Properties predicted by machine learning

## Ga4Ti3Se12 (space group Pc), O on Se's site, in the growth that favours it most
ML-r²SCAN with HSE06 band edges results
remark: further charges may be stable
formation energy with Fermi level in mid gap: 0.67 eV